SnCu₂AgTe₄ (I4̄2m) was studied in ML-r²SCAN+rVV10, where its interband part of Im ε(ω) at a photon energy of 5 eV equals 8.7.